Surrogate-model predictions

| crystal | method | remark | work of separation [J/m²] |
|---|---|---|---|
| P4/mmm FePd(101)/Pnma SrGd2O4(100) stack | estimated r²SCAN+rVV10 | this method failed a lab check: work of separation | 1 |
| Pnma PdGe(011)/P-1 CaGe2O5(10-1) stack | estimated r²SCAN+rVV10 | this method failed a lab check: work of separation | 1.19 |
| Pnma GeS(100)/P6_3/mmc Mg3BN3(10-12) stack | estimated r²SCAN+rVV10 | - | 1.52 |
| Pm-3m TbZn(100)/I4/m Nb5Se4(110) stack | estimated r²SCAN+rVV10 | - | 2.31 |